Ca3Zn3W2O12 in Ia-3d, #230
functional: ML-r²SCAN
electronic dielectric permittivity ε_el (r2SCAN meta-GGA): 4.2

amorphous Te73Se19In8
functional: ML-r²SCAN with HSE06's shift
remark: a learned potential made the glass; this method failed a lab check
predicted E_g (Tauc): 0.6 eV

NaCa23Zr3TaO32 in Fmm2, #42
functional: ML-r²SCAN0
ε_s: 13

Ni9Sn4Au7 in R-3m
functional: ML-r²SCAN
predicted band gap: 0.0 eV

Li6PuO6 in R-3m, #166
functional: ML-r²SCAN
bulk modulus K: 80 GPa

amorphous Sr65Ge20Al15 oxide
functional: ML-r²SCAN with HSE06's shift
remark: a learned potential made the glass; this method failed a lab check
predicted E_g (Tauc): 4.5 eV

Er2FeIr3 in P6_3/mmc, #194, (0001) surface plane
functional: ML-r²SCAN
E_surf: 2.1 J/m²

KTaH2Cl8 in C2, #5
functional: ML-r²SCAN+rVV10
m_h*: 6 mₑ

AcS in Fm-3m, #225, (100) surface plane
functional: ML-r²SCAN
WF: 1.8 eV

amorphous HfO2/Os3Hf interface
functional: ML-r²SCAN
remark: a learned potential made the glass
W_sep (unrelaxed): 3.4 J/m²

Zr6C2N in P-3m1, #164
functional: ML-r²SCAN
ΔH_f: -0.9 eV atom⁻¹

Li15Al5Zn5As6P9Au5 in C2/m, #12
functional: ML-r²SCAN
shear modulus μ: 42 GPa

Mg18Cd17SnS36 in C2, #5
functional: ML-r²SCANh
ΔH_f: -1.2 eV atom⁻¹

Cd4TeSe3 in P-4m2, #115, (112) surface plane
functional: ML-r²SCAN+rVV10
ionisation energy: 5.8 eV

Y12Zn21In4Au15 in P6/mmm
functional: ML-r²SCAN
shear modulus μ: 40 GPa

amorphous Al2O3/Hf3Sn interface
functional: ML-r²SCAN
remark: a learned potential made the glass
W_sep (unrelaxed): 1.9 J/m²